# Values estimated by a neural network for known or invented materials (not calculations)

* Gd2SiS5 (space group Pnma): ML-r2SCAN predicted band-gap energy 1.9 eV
* CeClO4 (space group Pnna): ML-PBEsol predicted band-gap energy 0.4 eV
* V3O2Br5 (space group Immm): ML-r2SCAN+U predicted band-gap energy 1.1 eV
* InAu3Pd3 (space group Imm2): ML-r2SCAN predicted band-gap energy 0.0 eV
* Fe2Mg7O9 (space group Fm-3m): ML-r2SCAN+U predicted band-gap energy 2.9 eV
* ZnSr3O4 (space group P4/mmm): ML-r2SCAN predicted band-gap energy 2.0 eV
* AuCu2Y2 (space group P4/mbm): ML-r2SCAN predicted band-gap energy 0.0 eV
* BeMgLi4Rb2O5 (space group Pmmm): ML-r2SCAN predicted band-gap energy 4.2 eV